# Surrogate-model predictions for materials that may not exist (not simulated directly)

formula  space group  system  theory  remark  result
ZnPt3Ge2  Pmc2_1, orthorhombic  -  ML-HSE06  -  estimated band gap 0.00 eV
Rh2Ge3Se3  R-3, rhombohedral  F_Se center, at the allowed chemical potentials that minimize its formation energy  ML-r²SCAN with HSE06 band edges  further charges may be stable  formation energy with Fermi level in mid gap 1.79 eV